These calculated values have been blurred a little, so none is exact.

If you need the transition level above valence band (+1/0) for Ti on Zr's site next to interstitial O in monoclinic ZrO2 (P21/c), approximate HSE06 gives 1.47 eV.
In the approximate HSE06 description of an Al atom occupying a Zr lattice site paired with a W atom occupying a Hf lattice site in ZrHfO₄ (Pc, an ordered alloy), the transition level below conduction band (0/-1) is about 2.0 eV.
System: a La atom occupying a Hf lattice site paired with H in an interstitial position in hafnon (HfSiO₄); functional: approximate HSE06; metastable transition level below conduction band (-1/-2): about 3.79 eV.
If approximate HSE06 is used for migration of the N(Si)–V(Si) pair in SiC (P6₃mc, 4H, q=+1) (remark: In r2SCAN a form with the empty site further from the guest, or the host further rearranged, lies up to 0.9 eV below the lowest compact form; In r2SCAN the search met a form with two or more host atoms on other elements' sites, 7.3 eV under the path's top; The program warned of excitonic_instability at the lowest form or on the highest hop, so an electronic state may not be the lowest; At the highest saddle the closed shell isn't the lowest electronic state), the resulting top of the highest hop in which the guest moves is 7.68 eV.
According to approximate HSE06, the binding energy (positive if they attract) (between neutral defects) for Ga on Ge's site next to Si on Ge's site in rutile GeO2 (P42/mnm) equals about -0.3 eV.
Note that the approximate r²SCAN+rVV10 work of separation for TaRu(111)/Au₂O₃(110) (remark: this method failed a lab check: work of separation) is about 8.7 J/m².
In the approximate HSE06 description of a Li atom occupying a Zn lattice site paired with H in an interstitial position in ZnGaInO₄ (P2/m, an ordered alloy), the binding energy (positive if they attract) (between neutral defects) is about 3.38 eV.
Here the binding energy (positive if they attract) (between neutral defects) for a Cd atom occupying a Ga lattice site paired with a Fe atom occupying a Ga lattice site in wurtzite GaN is given by approximate HSE06 as about 0.64 eV.
With exchange and correlation described by approximate HSE06, the transition level above valence band (+1/-1) for a C atom occupying an O lattice site paired with a Sc atom occupying a Hf lattice site in ZrHfO₄ (Pc, an ordered alloy) is about 3.12 eV.
